Task: estimate the ML-r2SCAN+rVV10 result for KY(IO3)4 in Cc.
Answer: estimated energy gap including spin-orbit interaction 3.81 eV